Surrogate-model predictions

| Compound | Symmetry | System | Functional | Result |
|---|---|---|---|---|
| monoclinic zirconia | P2_1/c, monoclinic | substitutional W impurity at the Zr site neighboring a substitutional Zn impurity at the Zr site | ML-predicted HSE06 | binding energy (positive if they attract) (W_Zr(-1) + Zn_Zr(-2) → W_Zr–Zn_Zr(-3)) -0.18 eV |
| diamond-cubic germanium | - | C on a lattice site neighboring Be at an interstitial site | surrogate HSE06 | binding energy (positive if they attract) (Fermi level at mid-gap) 0.93 eV |
| diamond cubic silicon | Fd-3m, cubic | As on a lattice site neighboring vanadium at an interstitial site | ML-HSE06 | binding energy (positive if they attract) (Fermi level at mid-gap) -0.24 eV |
| 2H-WSe2 | P63/mmc | C on W's site next to Sc on W's site | ML-HSE06 | binding energy (positive if they attract) (C_W(0) + Sc_W(0) → C_W–Sc_W(0)) 0.98 eV |
| monoclinic hafnium oxide | - | substitutional Al impurity at the Hf site neighboring a substitutional Mo impurity at the Hf site | ML-estimated HSE06 | binding energy (positive if they attract) (Al_Hf(-1) + Mo_Hf(+1) → Al_Hf–Mo_Hf(0)) 0.4 eV |
| beta-silicon nitride | - | substitutional C impurity at the N site neighboring Mn at an interstitial site | ML-predicted HSE06 | binding energy (positive if they attract) (C_N(-1) + Mn_i(-1) → C_N–Mn_i(-2)) -0.26 eV |
| alpha-alumina | - | substitutional K impurity at the Al site neighboring a substitutional Li impurity at the Al site | surrogate HSE06 | binding energy (positive if they attract) (K_Al(+1) + Li_Al(+1) → K_Al–Li_Al(+2)) 2.2 eV |
| beta-Ga2O3 | C2/m | As on Ga's site next to interstitial F | estimated HSE06 | binding energy (positive if they attract) (As_Ga(+2) + F_i(-1) → As_Ga–F_i(+1)) 0.98 eV |
| 4H-silicon carbide | - | substitutional Al impurity at the C site neighboring a substitutional vanadium impurity at the Si site | ML-predicted HSE06 | binding energy (positive if they attract) (Al_C(-1) + vanadium_Si(0) → Al_C–vanadium_Si(-1)) 0.65 eV |
| wurtzite gallium nitride | P6_3mc, hexagonal | substitutional Ni impurity at the Ga site neighboring a substitutional Si impurity at the Ga site | estimated HSE06 | binding energy (positive if they attract) (Ni_Ga(0) + Si_Ga(+1) → Ni_Ga–Si_Ga(+1)) 0.03 eV |
| BN | F-43m | C on B's site next to Sc on B's site | surrogate HSE06 | binding energy (positive if they attract) (C_B(+1) + Sc_B(0) → C_B–Sc_B(+1)) 0.32 eV |
| α-quartz germanium dioxide | P3_121, trigonal | substitutional As impurity at the Ge site neighboring Cr at an interstitial site | ML-estimated HSE06 | binding energy (positive if they attract) (Fermi level at the host's own trapped hole's level) -1.36 eV |
| zinc-blende GeSi | - | substitutional Bi impurity at the Ge site neighboring a substitutional N impurity at the Ge site, alloy in an ordered configuration | ML-estimated HSE06 | binding energy (positive if they attract) (Fermi level at the conduction band's bottom) 0.92 eV |
| wurtzite AlN | P63mc | Sc on Al's site next to Si on N's site | ML-HSE06 | binding energy (positive if they attract) (between neutral defects) 0.23 eV |
| 2H-MoS2 | P63/mmc | Ga on Mo's site next to a vacancy of Mo | ML-estimated HSE06 | binding energy (positive if they attract) (Ga_Mo(0) + v_Mo(0) → Ga_Mo–v_Mo(0)) 1.29 eV |
| tetragonal SrTiO3 | I4/mcm | Li on Ti's site next to a vacancy of Sr | ML-estimated HSE06 | binding energy (positive if they attract) (Li_Ti(-3) + v_Sr(-2) → Li_Ti–v_Sr(-5)) -0.37 eV |
| cubic gallium arsenide | - | substitutional Si impurity at the As site neighboring a substitutional W impurity at the Ga site | ML-predicted HSE06 | binding energy (positive if they attract) (Si_As(-1) + W_Ga(+2) → Si_As–W_Ga(+1)) 0.88 eV |
| bixbyite indium oxide | Ia-3, cubic | substitutional Be impurity at the In site neighboring a substitutional Zr impurity at the In site | ML-HSE06 | binding energy (positive if they attract) (between neutral defects) 1.99 eV |
| rhombohedral LaAlO3 | R-3c | Ni on Al's site next to interstitial Mn | ML-HSE06 | binding energy (positive if they attract) (Ni_Al(0) + Mn_i(+3) → Ni_Al–Mn_i(+3)) 0.75 eV |
| α-quartz silica | P3_221, trigonal | Cu at an interstitial site neighboring K at an interstitial site | ML-estimated HSE06 | binding energy (positive if they attract) (Cu_i(+2) + K_i(+1) → Cu_i–K_i(+3)) -1.35 eV |
| HfSiO4 | I41/amd | Zr on Hf's site next to interstitial Co | ML-estimated HSE06 | binding energy (positive if they attract) (Fermi level at mid-gap) 0.08 eV |
| tetragonal rutile tin dioxide | - | substitutional Ga impurity at the Sn site neighboring a substitutional Zr impurity at the Sn site | estimated HSE06 | binding energy (positive if they attract) (Fermi level at the valence band's top) 0.13 eV |
| zinc-blende ZnS | F-43m, cubic | substitutional La impurity at the Zn site neighboring Cr at an interstitial site | ML-HSE06 | binding energy (positive if they attract) (between neutral defects) 0.86 eV |
| IGZO (InGaZnO4) | P2/m, monoclinic | O vacancy neighboring Cr at an interstitial site, alloy in an ordered configuration | ML-estimated HSE06 | binding energy (positive if they attract) (between neutral defects) 0.88 eV |